Estimated by a model fitted to DFT

| compound | functional | remark | ideal work of separation [J/m2] |
|---|---|---|---|
| CuAu-I-type MnPt(101)/orthorhombic Cu3Sn(100) | ML-r²SCAN+rVV10 | - | 3.05 |
| hexagonal YSi2(10-11)/orthorhombic CrB(010) | ML-r²SCAN+rVV10 | - | 3.57 |
| cubic La(110)/hexagonal MoP(10-10) | ML-r²SCAN+rVV10 | - | 3.25 |
| orthorhombic IrSi(011)/tetragonal BaTiO3(110) | ML-r²SCAN+rVV10 | this method failed a lab check: work of separation | 1.62 |
| P21/m TaS3(10-1) on Pm-3m CsPbBr3(110) | ML-r²SCAN+rVV10 | this method failed a lab check: work of separation | 0.24 |
| β-TeO3(01-12)/orthorhombic Ag2GeO3(010) | ML-r²SCAN+rVV10 | - | 1.53 |
| body-centered cubic Nb(100)/orthorhombic Ir2Si(001) | ML-r²SCAN+rVV10 | - | 5.16 |
| hexagonal NiSb(0001)/cubic Ge(111) | ML-r²SCAN+rVV10 | this method failed a lab check: work of separation | 2.97 |
| cubic ScSb(100)/monoclinic NbAs2(20-1) | ML-r²SCAN+rVV10 | - | 1.23 |
| rhombohedral perovskite CsGeI3(11-20)/tetragonal PbTiO3(100) | ML-r²SCAN+rVV10 | - | 0.26 |
| Pm-3m SrHg(100) on C2/m NbAs2(20-1) | ML-r²SCAN+rVV10 | - | 2.24 |
| tetragonal Hf3Te2(001)/fcc Cu(111) | ML-r²SCAN+rVV10 | - | 0.95 |
| P21212 Pd7Se4(010) on F-43m CuI(110) | ML-r²SCAN+rVV10 | this method failed a lab check: work of separation | 0.85 |
| Pm-3m AuZn(100) on P-4m2 Si3Ge(210) [diamond structure (310)] | ML-r²SCAN+rVV10 | this method failed a lab check: work of separation | 2.14 |
| cubic BaNbO3(111)/Fe2P-type Pd2Si(11-21) | ML-r²SCAN+rVV10 | - | 3.06 |
| ε-Cu15Si4(100)/tetragonal Ta2Se(001) | ML-r²SCAN+rVV10 | - | 0.79 |
| α-Ga(100)/hexagonal Hf3Al3C5(0001) | ML-r²SCAN+rVV10 | - | 2.24 |
| orthorhombic Cu3Sn(021)/cubic TiRu(111) | ML-r²SCAN+rVV10 | - | 3.73 |
| Cmcm TiSi2(021) on Ia-3 Y2O3(110) | ML-r²SCAN+rVV10 | this method failed a lab check: work of separation | 1.51 |
| Pmmn Ag3Sn(001) on C2/m CoGe(100) | ML-r²SCAN+rVV10 | - | 2.01 |
| I4/mcm W2B(101) on Fm-3m K2Pt(110) | ML-r²SCAN+rVV10 | this method failed a lab check: work of separation | 1.91 |
| hexagonal Sr(0001)/cubic TaN(100) | ML-r²SCAN+rVV10 | - | 1.19 |
| P4/mmm NbRu(101) on I-42d CuPN2(101) | ML-r²SCAN+rVV10 | this method failed a lab check: work of separation | 3.49 |
| tetragonal TiAlN2(110) [rock salt (100)]/hexagonal PdTe(10-11) | ML-r²SCAN+rVV10 | - | 1.29 |
| orthorhombic RuSb2(110)/orthorhombic CaSnO3(100) | ML-r²SCAN+rVV10 | - | 0.95 |
| Pm-3m Ti3AlC(100) on Pnma PbBr2(100) | ML-r²SCAN+rVV10 | this method failed a lab check: work of separation | 1.08 |
| P4/mmm MnPt(101) on P6/mmm MgB2(10-11) | ML-r²SCAN+rVV10 | - | 3.11 |
| tetragonal NbTe4(100)/tetragonal Ba2ZrO4(001) | ML-r²SCAN+rVV10 | this method failed a lab check: work of separation | 0.45 |
| hexagonal MoN(10-10)/cubic SrPd2(100) | ML-r²SCAN+rVV10 | - | 2.57 |
| cubic CoAl(100)/α-BaCu2Se2(100) | ML-r²SCAN+rVV10 | this method failed a lab check: work of separation | 3.37 |
| NaCl-type KI(110)/tetragonal AlGaAs2(112) [zincblende (110)] | ML-r²SCAN+rVV10 | - | 0.3 |
| cubic CoAl(110)/monoclinic Al2O3(100) | ML-r²SCAN+rVV10 | this method failed a lab check: work of separation | 0.53 |